Estimates, from a fitted model

# ML-estimated band-gap energy [eV]; ML-estimated static dielectric constant; ML-estimated shear modulus [GPa]
Ca0.6Eu2.4Se4 | 1.33 15 26.4
Zr(SO3)2 | 5.01 12 20.0
Li2MgSiSe4 | 3.32 7.6 15.5
Cs2N8O13 | 3.18 5.1 8.3
CsSbSe6 | 1.60 13 8.1
Mn3In2Sn3Sb2P6 | 0.35 27 33.3
Na6Mn0.5Ba0.5Te4 | 2.25 9 11.9
PrHSe2 | 2.16 16 20.9
Mg2CdP2 | 1.77 20 34.1
Cs3YSe3 | 2.95 8 7.6
Ge2N6Sr5 | 2.24 16 36.9
Ag2PtO3 | 1.00 12 24.9
Ir2.7Sn0.3O4 | 1.40 14 76
Mn0.3Hg0.7SiN2 | 2.40 13 74
CsSb4S6 | 1.84 42 13.4
Bi1.9Sb0.1Se0.98S0.74Te1.22 | 0.33 90 19.5